Properties predicted by machine learning for real and hypothetical materials

- amorphous Bi₀.₃₉Y₀.₂₅Al₀.₂₄La₀.₁₂Ox: ML-r²SCAN+rVV10 (remark: a learned potential made the glass) mean coordination of the cations 5.32
- amorphous Sn65Zr16Ga12Zn7 oxide: ML-r²SCAN+rVV10 (remark: a learned potential made the glass) mean coordination of the cations 5.76
- amorphous Si₀.₆₆B₀.₂₉P₀.₀₅O₁.₈₈: ML-r²SCAN+rVV10 (remark: a learned potential made the glass) mean coordination of the cations 3.71
- amorphous Si₀.₄₂Zn₀.₂₂In₀.₂₁Sn₀.₁₅O₁.₆₈: ML-r²SCAN+rVV10 (remark: a learned potential made the glass) mean coordination of the cations 4.65
- amorphous silicon titanium oxynitride (Si₀.₇₈Ti₀.₂₂O₀.₂₈₆N₁.₁₄₃): ML-r²SCAN+rVV10 (remark: a learned potential made the glass) mean coordination of the cations 4.24
- amorphous SiHfOx (Si:Hf = 89:11): ML-r²SCAN+rVV10 (remark: a learned potential made the glass) mean coordination of the cations 4.13
- amorphous B77N20Sr3 oxide: ML-r²SCAN+rVV10 (remark: a learned potential made the glass) mean coordination of the cations 3.53
- amorphous Ba₀.₈₃Sr₀.₀₈Ti₀.₀₉Ox: ML-r²SCAN+rVV10 (remark: a learned potential made the glass) mean coordination of the cations 5.59
- amorphous B₀.₃₉Si₀.₃₇Na₀.₂₄O₁.₄₅: ML-r²SCAN+rVV10 (remark: a learned potential made the glass) mean coordination of the cations 3.96
- amorphous Hf87Zr8Mg5 oxynitride with 35% N: ML-r²SCAN+rVV10 (remark: a learned potential made the glass) mean coordination of the cations 5.99
- amorphous La₀.₃₁Si₀.₂₈Y₀.₂₃Ta₀.₁₈O₁.₈₂: ML-r²SCAN+rVV10 (remark: a learned potential made the glass) mean coordination of the cations 5.97
- amorphous Hf₀.₅₈Ga₀.₃₅La₀.₀₇O₁.₇₉: ML-r²SCAN+rVV10 (remark: a learned potential made the glass) mean coordination of the cations 5.81